# Values estimated by a neural network for known or invented materials (not calculations)

Crystal & Space group & Theory & Formation enthalpy [eV atom⁻¹] \\
\hline
TaNi5Ga4 & P4/mmm & ML-r2SCAN meta-GGA & -0.3 \\
Co4 Pm1 Si4 Y1 & Amm2 & ML-r2SCAN meta-GGA & -0.7 \\
Al11 C1 Ge11 Na1 O36 & P1 & ML-HSE06 hybrid DFT & -2.3 \\
Ag4 Se7 Si1 & P-3m1 & ML-HSE06+D3 & -0.1 \\
Gd1 Mo2 O8 Tl1 & Pbcn & ML-r2SCAN meta-GGA & -2.4 \\
K2 P3 & Fmmm & ML-r2SCAN meta-GGA & -0.5 \\
C1 N3 Ti4 & P2/m & ML-HSE06 hybrid DFT & -1.7 \\
Cr1 Cu1 F6 Sr1 & P2_12_12_1 & ML-r2SCAN+U & -3.0 \\
Cr2 Li5 Ni3 O10 & P1 & ML-HSE06 hybrid DFT & -1.8 \\
Pb1 Sn4 Te5 & I4/mmm & ML-r2SCAN meta-GGA & -0.3 \\
Mg2 O10 P2 Pu1 Ra2 & Pnma & ML-r2SCAN+U & -3.1 \\
Ag1 Ga2 Mg1 Pd1 & I-4m2 & ML-r2SCAN meta-GGA & -0.3 \\